Estimates for ideal, clean interfaces

According to ML-r2SCAN+rVV10, a film of Cu3AsS4(010) [Pmn21] on magnesium chloride (0001) [P-3m1] has a W_sep of 0.2 J/m².
According to ML-r2SCAN+rVV10, a film of NiMnSb(111) [F-43m] on aluminum(100) [Fm-3m] has a W_sep of 2.61 J/m².
According to ML-r2SCAN+rVV10, P63/mmc Ti(0001) on Fm-3m Co2FeSi(100) has a W_sep of 4.83 J/m².
According to ML-r2SCAN+rVV10, Pnma Ba3GeO(010) on I41/a CaMoO4(001) has a W_sep of 0.95 J/m².
At the ML-r2SCAN+rVV10 level, a film of TaNi3(001) [Pmmn] on Mo3Ga(110) [Pm-3n] shows a W_sep of 4.48 J/m².
According to ML-r2SCAN+rVV10, a film of potassium zinc fluoride (100) [Pm-3m] on cadmium sulfide (100) [F-43m] has a W_sep of 0.92 J/m².
At the ML-r2SCAN+rVV10 level, a film of yttrium scandate (100) [Pnma] on cadmium diphosphide (100) [Pna21] shows a W_sep of 0.91 J/m².
At the ML-r2SCAN+rVV10 level, a film of niobium diselenide (0001) [P63/mmc] on cesium hexachlorostannate (111) [Fm-3m] (remark: this method failed a lab check: work of separation) shows a W_sep of 0.27 J/m².
At the ML-r2SCAN+rVV10 level, a film of NbRh3(100) [Pm-3m] on lutetium monosulfide (100) [Fm-3m] shows a W_sep of 3.27 J/m².
According to ML-r2SCAN+rVV10, a film of PdGa(110) [P213] on zinc ferrite (110) [Fd-3m] (remark: this method failed a lab check: work of separation) has a W_sep of 1.77 J/m².
At the ML-r2SCAN+rVV10 level, a film of tantalum disilicide (10-10) [P6422] on platinum(110) [Fm-3m] shows a W_sep of 5.57 J/m².
At the ML-r2SCAN+rVV10 level, a film of cobalt monosilicide (110) [P213] on PtCoO2(01-12) [R-3m] shows a W_sep of 2.48 J/m².
According to ML-r2SCAN+rVV10, a film of iron platinum (001) [P4/mmm] on yttrium monosilicide (001) [Cmcm] has a W_sep of 3.46 J/m².
At the ML-r2SCAN+rVV10 level, P63/mmc Sm(0001) on P42/mnm MgF2(100) (remark: this method failed a lab check: work of separation) shows a W_sep of 0.73 J/m².
At the ML-r2SCAN+rVV10 level, titanium nitride (001) bonded to Al-terminated Nb2AlC(0001) (211 MAX structure) (remark: this method has passed no lab check, and failed one on pairs that react) shows a W_sep of 1.69 J/m².
At the ML-r2SCAN+rVV10 level, a film of FeNi3(110) [Pm-3m] on actinium oxide (0001) [P-3m1] (remark: this method failed a lab check: work of separation) shows a W_sep of 1.97 J/m².